{"formula": "PdCu₂Sb₂", "sg": "P-4m2, #115", "xc": "ML-r2SCAN+rVV10", "enthalpy of formation [eV atom⁻¹]": -0.09}
{"formula": "C₈H₁₆CuF₆Sb₄O₄V", "sg": "P2/c, #13", "xc": "ML-r2SCAN+rVV10", "enthalpy of formation [eV atom⁻¹]": -0.85}
{"formula": "VO₂(IO₃)", "sg": "Cc, #9", "xc": "ML-r2SCAN+rVV10", "enthalpy of formation [eV atom⁻¹]": -1.38}
{"formula": "CeBiOS₂", "sg": "P4/nmm, #129", "xc": "ML-GGA-PBEsol", "enthalpy of formation [eV atom⁻¹]": -1.77}
{"formula": "LaCrAl₄", "sg": "Pmma, #51", "xc": "ML-r²SCAN", "enthalpy of formation [eV atom⁻¹]": -0.31}
{"formula": "Au₂CuIn₃", "sg": "Cmcm, #63", "xc": "ML-r²SCAN", "enthalpy of formation [eV atom⁻¹]": -0.18}
{"formula": "YZr₄N₄", "sg": "C2/m, #12", "xc": "ML-r2SCAN+rVV10", "enthalpy of formation [eV atom⁻¹]": -1.81}
{"formula": "LiCaCl₄", "sg": "C2/m, #12", "xc": "ML-r2SCAN+rVV10", "enthalpy of formation [eV atom⁻¹]": -2.07}
{"formula": "In3SnTi3S8", "sg": "P21/m", "xc": "ML-r²SCAN", "enthalpy of formation [eV atom⁻¹]": -1.06}
{"formula": "Sr₂La₄Mg₉Zr₆Fe₃Rh₁₂", "sg": "Cm, #8", "xc": "ML-r²SCAN", "enthalpy of formation [eV atom⁻¹]": -0.49}
{"formula": "Sr₂Cd₆In", "sg": "Cmcm, #63", "xc": "ML-r²SCAN", "enthalpy of formation [eV atom⁻¹]": -0.33}
{"formula": "Y8HfMgAg6", "sg": "R3c", "xc": "ML-r²SCAN", "enthalpy of formation [eV atom⁻¹]": -0.19}
{"formula": "Ba₃Ni₂V₇", "sg": "P2/m, #10", "xc": "ML-r²SCAN", "enthalpy of formation [eV atom⁻¹]": 0.17}
{"formula": "Cu(Mn₄H₄Li₂)(LiO₃)₂·2H₂O", "sg": "C2/c, #15", "xc": "ML-r2SCAN+rVV10", "enthalpy of formation [eV atom⁻¹]": -1.38}
{"formula": "Pb₃Si₂Mg₆O₁₆", "sg": "P-1, #2", "xc": "ML-r²SCAN", "enthalpy of formation [eV atom⁻¹]": -2.33}
{"formula": "Hf₁₂Ti₇Cu₅GeRh₁₅", "sg": "Cm, #8", "xc": "ML-r²SCAN", "enthalpy of formation [eV atom⁻¹]": -0.75}
{"formula": "CsTl₂I₃", "sg": "I4/mmm, #139", "xc": "ML-r2SCAN+rVV10", "enthalpy of formation [eV atom⁻¹]": -1.05}
{"formula": "NbMnNiIr", "sg": "Pmmm, #47", "xc": "ML-r²SCAN", "enthalpy of formation [eV atom⁻¹]": -0.37}
{"formula": "In₃₂GeBi₃₀Te", "sg": "Pmm2, #25", "xc": "ML-r2SCAN+rVV10", "enthalpy of formation [eV atom⁻¹]": -0.05}
{"formula": "CuCoIrO6", "sg": "P-31c", "xc": "ML-r2SCAN+U", "enthalpy of formation [eV atom⁻¹]": -0.79}
{"formula": "Mn2IBrF2", "sg": "R3m", "xc": "ML-r2SCAN+U+rVV10", "enthalpy of formation [eV atom⁻¹]": -1.93}
{"formula": "CrAu₉Ga₂", "sg": "P4/mmm, #123", "xc": "ML-r²SCAN", "enthalpy of formation [eV atom⁻¹]": -0.05}
{"formula": "La₂Ti₃O₇Se₂", "sg": "P2₁/m, #11", "xc": "ML-HSE", "enthalpy of formation [eV atom⁻¹]": -3.07}
{"formula": "SrTh₄Al₈Zn₃O₂₄", "sg": "Pnma, #62", "xc": "ML-r²SCAN", "enthalpy of formation [eV atom⁻¹]": -3.30}